# Surrogate-model predictions (not first-principles results)

When cubic ZnIn3Si2W18 [Pm-3] is calculated with ML-DFT (r2SCAN), the 633 nm reflectance is 56.4 %.

When CuAu8Al2 [P-1] is calculated with ML-DFT (r2SCAN), the 633 nm reflectance is 73.7 %.

We ran ML-DFT (r2SCAN) on cubic Y5Mg5Mn3Zn2Pd5 [F-43m] and found that its 633 nm reflectance is 59.2 %.

We ran ML-DFT (r2SCAN) on tetragonal ScTiAlIn12Ni [P4/mmm] and found that its 633 nm reflectance is 71.8 %.

When tetragonal Pd7SbP2 [I4/mmm] is calculated with ML-DFT (r2SCAN), the 633 nm reflectance is 54.8 %.

When SrEuMgRh3O4 [P3m1] is calculated with ML-DFT (r2SCAN), the 633 nm reflectance is 38.1 %.

When orthorhombic Y2BPt [Amm2] is calculated with ML-DFT (r2SCAN), the 633 nm reflectance is 54.7 %.

When tetragonal La5Cu2Au [I4/mmm] is calculated with ML-DFT (r2SCAN), the 633 nm reflectance is 66.6 %.

When monoclinic Ti4In5Al2 [P2/m] is calculated with ML-DFT (r2SCAN), the 633 nm reflectance is 52.9 %.

When hexagonal Y3Mg3CoCuAu [P-6] is calculated with ML-DFT (r2SCAN), the 633 nm reflectance is 62.3 %.

When orthorhombic TaRuPd [Cmcm] is calculated with ML-DFT (r2SCAN), the 633 nm reflectance is 56.2 %.

We ran ML-DFT (r2SCAN) on RhCu5Al6 [Cmmm] and found that its 633 nm reflectance is 64.8 %.

We ran ML-DFT (r2SCAN) on Ca3GaAlSn2 [Imm2] and found that its 633 nm reflectance is 45.2 %.

When tetragonal Mg12RhHf3 [P4/mmm] is calculated with ML-DFT (r2SCAN), the 633 nm reflectance is 64.2 %.

When hexagonal Zr3Co2Ga4 [P-6] is calculated with ML-DFT (r2SCAN), the 633 nm reflectance is 54.8 %.

When trigonal SrZr2Si4IrPtRh [P3m1] is calculated with ML-DFT (r2SCAN), the 633 nm reflectance is 47.6 %.

We ran ML-DFT (r2SCAN) on orthorhombic Y3Pt2Sb3In [Amm2] and found that its 633 nm reflectance is 48.4 %.

We ran ML-DFT (r2SCAN) on orthorhombic TiAsTe [Pbam] and found that its 633 nm reflectance is 48.2 %.

We ran ML-DFT (r2SCAN) on Ca2Pd7GaP3 [I-4m2] and found that its 633 nm reflectance is 56.5 %.

We ran ML-DFT (r2SCAN) on cubic La4Rh7Bi6 [Im-3m] and found that its 633 nm reflectance is 50.5 %.

When Ca2Ga3Si [Cm] is calculated with ML-DFT (r2SCAN), the 633 nm reflectance is 50.7 %.

We ran ML-DFT (r2SCAN) on CaNi15Bi4 [P4/mmm] and found that its 633 nm reflectance is 63.1 %.

When orthorhombic Sr5Zr6Al [Amm2] is calculated with ML-DFT (r2SCAN), the 633 nm reflectance is 56.0 %.

We ran ML-r2SCAN+rVV10 on Nb4Al3Te26Mo2Pd6 [Pm] and found that its 633 nm reflectance is 43.8 %.